1. La3 S6 Sc1 (space group R-3, #148): ML-r2SCAN+rVV10 effective hole mass 2.27 m_e
2. amorphous H39W31Si30 (2.002 g/cm3): ML-r2SCAN+rVV10 (remark: a learned potential made the glass) modulus of elasticity 124 GPa
3. Co2Na2O7 (space group I41/amd): ML-r2SCAN+U (remark: without LO-TO splitting) highest Γ-point phonon frequency 939 cm⁻¹
4. Cd2 P4 Se1(101) surface (space group Pnma, #62), from the bulk band edges: ML-HSE06 ionization potential 5.33 eV
5. Ge3 Se8 Si3 Sr1 (space group P3m1, #156): ML-r2SCAN rigidity modulus 14.6 GPa
6. Ge1 S1 Se1 (space group P-1, #2): ML-r2SCAN incompressibility 12.3 GPa
7. Pt3Sn(111)/strontium fluoride (111) (fluorite structure): ML-r2SCAN+rVV10 (remark: this method failed a lab check) work of separation 0.49 J m⁻²
8. Sc10Ga6Ni3Ir8Rh5 (space group Pm): ML-r2SCAN enthalpy of formation -0.88 eV per atom
9. germanium with an a-CaO overlayer: ML-r2SCAN with hybrid band edges (remark: a learned potential made the glass; this method failed a lab check) ΔEc (CaO relative to Ge) 2.00 eV
10. In1 S4 Ti2 (space group Fd-3m, #227): ML-r2SCAN predicted band gap 0.00 eV
11. strontium sulfide (100) contacted by hafnium(0001), lattice match 2: ML-r2SCAN+rVV10 with HSE06 band edges (remark: this method failed a lab check) Schottky barrier to the conduction band 0.19 eV
12. Y2Ir3Al (space group R-3m): ML-r2SCAN, quasi-harmonic to first order r²SCAN orientation-averaged coefficient of linear thermal expansion at room temperature 8.6 10⁻⁶/K
13. Cu1 Ni2 Si1 (space group Pnma, #62), neutral V_Cu center, Cu-rich limit: ML-r2SCAN ΔEf 0.81 eV
14. amorphous Ga37Se49Te14: an ML model of a learned potential mass density 4.67 g cm⁻³
15. Si3 Th2(114) surface (space group Imm2, #44): ML-r2SCAN specific surface energy 1.13 J m⁻²
16. NaxAg1−xTaO3 (x = 0.5)/lanthanum scandate on AgNbO3(001): an ML model of a dielectric-dependent hybrid with spin–orbit coupling (remark: this method failed a lab check) ΔEv (Na0.5Ag0.5TaO3 relative to LaScO3) 0.41 eV
17. As5 Mo1 Y3 (space group P1, #1): ML-r2SCAN+rVV10 predicted band gap 0.00 eV
18. CsThSe2F (space group P21/m), Cs migration by the interstitial mechanism, charge: 1, path: the easiest: ML-HSE06 on a learned potential's paths activation barrier for hopping 0.17 eV
19. Ca2 O3 Zn1 (space group C2/c, #15), Ca_i center: ML-HSE06 (remark: further charges may be stable) charge-state transition level (+1/0) referenced to the VBM 4.07 eV
20. Nb1 Sb1 Th1 Zr1 (space group P21/m, #11): ML-r2SCAN+rVV10 predicted band gap 0.00 eV
21. ordered Rb0.5Cs0.5LiSe (space group C2/m, #12): ML-r2SCAN+rVV10 effective hole mass 1.46 m_e
22. Ba1 Pd2 Sc1(10-12) surface (space group P63/mmc, #194): ML-r2SCAN specific surface energy 0.77 J m⁻²
23. Al1 As4 Ca4 Na3 P7 (space group P21/c, #14): ML-r2SCAN low-frequency dielectric constant 13.5
24. amorphous Al85Ga15 oxide: ML-r2SCAN+rVV10 (remark: a learned potential made the glass) mass density 3.51 g cm⁻³
25. amorphous Ga2O3-HfO2-ZrO2 (34.2 mol% Ga2O3 and 17.4 mol% ZrO2, balance HfO2): ML-r2SCAN+rVV10 (remark: a learned potential made the glass) formation energy per atom (E_form) -2.90 eV per atom
26. Cl1 Ni1 U1 (space group P1, #1), neutral V_U center, U-rich limit: ML-r2SCAN+rVV10 ΔEf 2.74 eV
27. Cs4Hg3Ge2Bi2S2Cl20 (space group C2/m): ML-r2SCAN+rVV10 incompressibility 17.3 GPa
28. BYF (BaY2F8) (space group C2, #5): ML-r2SCAN CBM effective mass 0.97 m_e
29. Ir1 La6 Pd5 (space group Immm, #71): ML-PBEsol room-temperature resistivity 27.3 μΩ·cm
30. amorphous Zn61B33Ni6 oxide: ML-r2SCAN (remark: a learned potential made the glass) low-frequency dielectric constant 9.7
31. Ba1 F4 S2 Y2 (space group I4/mmm, #139): ML-HSE06 predicted band gap 2.73 eV
32. Nb15 Ru1 Si16(010) surface (space group Cmm2, #35): ML-r2SCAN specific surface energy 2.06 J m⁻²